{"formula": "monoclinic As1 K2 Na1 O4", "sg": "P21/m, #11", "xc": "ML-HSE06", "predicted energy gap [eV]": 5.55}